BaI₂·2H₂O (space group C2/c) by ML-DFT (r2SCAN) → low-frequency dielectric constant 8.9
SrLaMnTaO₆ (space group P2₁) by ML-r2SCAN+U and HSE06 → low-frequency dielectric constant 26.2
Rb₂KIrF₆ (rubidium potassium iridium fluoride) (space group R3̄m) by ML-r2SCANh → low-frequency dielectric constant 6.03
Na₂AlBS₄ (space group I4̄) by ML-DFT (r2SCAN) → low-frequency dielectric constant 8.3
TiIn₃O₉ (titanium indium oxide) (space group Cc) by ML-r2SCAN+U and HSE06 → low-frequency dielectric constant 16.7
NiTcO3 (space group P21/m) by ML-r2SCAN and HSE06 → low-frequency dielectric constant 12.9
MnInPO₄ (space group Pna2₁) by ML-r2SCAN+U, with HSE06's ε∞ → low-frequency dielectric constant 13.8
YInN₂ (yttrium indium nitride) (space group R3̄m) by ML-DFT (r2SCAN) → low-frequency dielectric constant 37.1
Na2HgGeS4 (space group Pmn21) by ML-DFT (r2SCAN) → low-frequency dielectric constant 9.4
Li2MnSnS4 (space group Pc) by ML-r2SCAN+rVV10 → low-frequency dielectric constant 7.2
GdO2 (space group C2/m) by ML-hybrid DFT (HSE06) → low-frequency dielectric constant 13.0
Ga2Sn2O5 (space group Pbcn) by ML-r2SCAN and HSE06 → low-frequency dielectric constant 14.3
Mg₄MnS₅ (magnesium manganese sulfide) (space group I4̄) by ML-r2SCAN+rVV10, with HSE06's ε∞ → low-frequency dielectric constant 6.33
La2CeNiO6 (space group P-1) by ML-r2SCAN+U and HSE06 → low-frequency dielectric constant 24.1
KCo(SeO₄)F·2H₂O (space group P2₁/m) by ML-r2SCAN+U and HSE06 → low-frequency dielectric constant 6.20
ScOsTaO₆ (scandium osmium tantalum oxide) (space group P4₂nm) by ML-DFT (r2SCAN) → low-frequency dielectric constant 31.9
orthorhombic Ag₂CrO₄ by ML-r2SCAN+U and HSE06 → low-frequency dielectric constant 10.6
Mg2SiSe4 (space group I-42d) by ML-DFT (r2SCAN) → low-frequency dielectric constant 7.6
KGeBr₃ (space group Pna2₁) by ML-r2SCAN and r2SCAN+rVV10 → low-frequency dielectric constant 8.9
SrCr₂F₆ (strontium chromium fluoride) (space group C2/m) by ML-r2SCAN+U and HSE06 → low-frequency dielectric constant 6.10
Mg2HgCdSe4 (space group I-42m) by ML-r2SCAN and r2SCAN+rVV10 → low-frequency dielectric constant 10.0
AgBCr₄S₈ (space group F4̄3m) by ML-r2SCAN and HSE06 → low-frequency dielectric constant 10.5
Sr₂Nd₂O₅ (strontium neodymium oxide) (space group Pbca) by ML-DFT (r2SCAN) → low-frequency dielectric constant 18.3
SrCa₂TeO₆ (space group P3̄) by ML-DFT (r2SCAN) → low-frequency dielectric constant 11.9
Sr₂CuTeO₆ (space group P1̄) by ML-r2SCAN and HSE06 → low-frequency dielectric constant 14.3
Sr₃ZnSiPb₃N₈ (space group P1̄) by ML-r2SCAN and r2SCAN+rVV10 → low-frequency dielectric constant 20.5
NaSc₂AsS₂ (space group R3̄m) by ML-DFT (r2SCAN) → low-frequency dielectric constant 19.8
KLaTe₂ (potassium lanthanum telluride) (space group R3̄m) by ML-r2SCAN and r2SCAN+rVV10 → low-frequency dielectric constant 11.8
ZnSeO₃ (space group P2₁/c) by ML-DFT (r2SCAN) → low-frequency dielectric constant 7.8
PdBr₂ (palladium bromide) (space group C2/c) by ML-r2SCAN and r2SCAN+rVV10 → low-frequency dielectric constant 6.36
Mn3In2H4I8 (space group C2/m) by ML-r2SCAN+U+rVV10 and HSE06 → low-frequency dielectric constant 9.9
PrAl₃(BO₃)₄ (space group C2/c) by ML-DFT (r2SCAN) → low-frequency dielectric constant 10.7